Estimates, from a fitted model

# ML-estimated melting temperature T_m [kelvin]; ML-estimated atomic volume [Å³ per atom]; ML-estimated formation enthalpy [eV/at.]; ML-estimated incompressibility [GPa]
Na8O6Sn is 1400 13.44 -1.71 60
ClLi3S is 1200 16.23 -1.70 37.8
GeLi2P2 is 1100 18.45 -0.50 43.3
AlSiO3 is 1700 10.48 -3.13 166